Crystal	Space group	System	Method	Remark	Result
Ra2P	P-3m1	(01-16) face	ML-r2SCAN+D4	-	work function 2.16 eV
RbAgTe3	C2/c	-	ML-r2SCAN+rVV10	-	mean lattice thermal conductivity with one isotope of each element at 300 K by the Boltzmann equation in r2SCAN 0.33 W/(m K)
GdAsS	Cmcm	(1 3 0) face	ML-r2SCAN	-	work function 4.10 eV
Pt2TiO6	P4/mbm	-	ML-r2SCAN	-	hole mass 2.13 m_e
CuPd(110)/YOF(0001) interface	-	-	ML-r2SCAN+rVV10	this method failed a lab check	work of separation 0.56 J/m²
melt-quenched amorphous silicon aluminum zirconium magnesium oxynitride (Al/(Si+Al+Zr+Mg) = 0.2, Zr/(Si+Al+Zr+Mg) = 0.15, Mg/(Si+Al+Zr+Mg) = 0.08, N/(N+O) = 0.08)	-	-	ML-r2SCAN+rVV10	a learned potential made the glass	density 3.01 g/cm³
K(110)/ZnTiO3(10−14) interface	-	-	ML-r2SCAN+rVV10 with HSE06 band edges	-	electron barrier 0.57 eV
K4FeTe3	Cc	Pb_Fe defect	ML-HSE06	further charges may be stable	transition level above valence band (0/-1) 1.53 eV
Cs2Mo7O22	C2/c	-	ML-r2SCAN	-	electronic permittivity 3.69
CoAl(110)/YTaO4(010) interface	-	-	ML-r2SCAN+rVV10 with HSE06 band edges	-	electron barrier 1.10 eV
GaAs/GaAs0.3125P0.6875 heterojunction, (001) orientation, at the in-plane lattice constant of GaP	-	-	ML-HSE06 with spin–orbit coupling	this method failed a lab check	hole barrier from the first layer into the second 0.45 eV
amorphous La54Ta28N6Ti12	-	-	ML-r2SCAN	a learned potential made the glass	density 8.10 g/cm³